Estimates, from a fitted model

For each compound: ML-estimated resistivity [μΩ-cm]; ML-estimated highest phonon frequency ω_max [cm⁻¹]; ML-estimated melting point [kelvin]; ML-estimated Debye temperature [K]
TaBi: 182, 190, 1569, 190
GaCu: 11.1, 250, 760, 340
Lu2Ru0.97Fe0.03O2: 116, 560, 2050, 330
Co0.94Pt0.06: 10.2, 290, 1687, 420
MgGe: 57, 270, 977, 350
Ni2Ga8Se: 41.8, 270, 823, 300
BaCoNiSb2: 60, 230, 1288, 220
TaC0.497B0.497: 24.4, 790, 3261, 530
Li2NiGe (P63/mmc): 20.5, 450, 1085, 370
Re0.96Rh0.04B2: 17.0, 800, 2617, 720
TbFe2Si2: 88, 420, 1802, 420
Y2CoRu4Ge2: 99, 290, 1722, 340
Ti0.59W0.41C: 58, 720, 3136, 720
C2V3: 49.8, 710, 2497, 760
DyInPt2: 34.8, 180, 1888, 210
CeOsP3: 240, 440, 1777, 350
Zr2CO: 30.5, 580, 2960, 570
BaIn2: 83, 140, 1182, 190
GaRh3: 45.4, 240, 1621, 330
LaW2: 65, 240, 2125, 210
Mo4Rh2O: 88, 450, 1786, 360
Eu2Be3Cu9As7 (P-6): 124, 420, 1281, 260
Hf3GeC2: 32.6, 630, 2913, 440
LuC: 85, 700, 2609, 390